Values estimated by a neural network for possibly hypothetical materials:

Bi2MoO6 (bismuth molybdenum oxide) [P-1]
functional: ML-r²SCAN
hole effective mass m_p*: 2.7 m_0